Estimates, from a fitted model

# ML-estimated formation enthalpy [eV/atom]; ML-estimated coefficient of linear thermal expansion [ppm/K]; ML-estimated Debye temperature [K]; ML-estimated hardness [GPa]
Ga2SrS4 = -1.4 12.8 290 2.7
RuAs3 (Im-3) = -0.35 8.0 380 8
O3PrY = -3.8 9.5 440 7.6
Be3SnBr8 = -1.1 26.6 140 1.2
OsCdCl6 = -0.8 23.7 160 1.5
Te2Ir3 = 0.01 8.4 220 4.6
Fe3La = 0.00 10.9 250 4.0
Sr3N2 (Ia-3) = -0.69 15.7 290 3.3
SrMg(SiO3)2 (R-3c) = -3.3 9.8 580 7.9
ordered CoNb0.5Ta0.5 = -0.21 8.8 320 10
Tc2Ho2O7 = -2.8 7.8 470 12
Na3CsBAs3F22 = -2.6 28.9 210 1.3
CePtNi = -0.78 11.0 210 5.2
OsY2Rb2Br12 = -1.6 27.2 120 0.9
CdScNaCs2Br8 = -1.8 30.7 140 0.9
Ni3Yb (Pm-3m) = -0.33 13.2 300 3.2
FeEu3SiI3F9 = -3.1 17.9 200 2.6
Ti5As3 = -1.0 11.6 380 8
La5As3 = -1.3 12.2 220 3.3
Cs2LuCl6Ag = -2.2 25.5 170 0.9
KBrO2F2 = -1.1 51.9 210 0.8
SbF5 (C2/m) = -2.3 25.8 230 1.4
Ba6Li9Mo4As10 = -0.8 16.5 260 3.5
ErOF = -4.2 12.6 400 6.0